About these data: all values are estimated by a machine-learned model of the named method and are neither calculated nor measured. Some random noise has been added.

For a pair made of a C substitutional on Ge and a Bi substitutional on Ge in tetragonal GeO2, surrogate HSE06 gives the binding energy (neutral pair from neutral constituents, positive if bound) as 1.3 eV.
With exchange and correlation described by surrogate r2SCAN, the relaxed separation work for the RuAl (110)/Mg-terminated KMgF3 (001) stack with Cl at a coverage of 0.44 ML between the layers (remark: not checked against measurements) is 0.1 J/m².
The surrogate HSE06 functional places the association energy (energy released on pairing, with all species neutral) for the S adatom and an extra W atom on the monolayer in adjacent positions in the MoSe2 monolayer lattice at 1.7 eV.
Method: surrogate r2SCAN; property: dopant segregation energy; structure: the Hf5Ge3 (Mn5Si3 type)/Si (111) heterointerface hosting a substitutional Se atom (remark: an idealized interface); value: -2.19 eV.
For reference, the surrogate r2SCAN relaxed film-substrate work of separation for NiAl (110) bonded to ZrSi (111) with a sheet density of 1.2e15 Ti atoms per cm² in between (remark: not checked against measurements) is about 3.38 J/m².
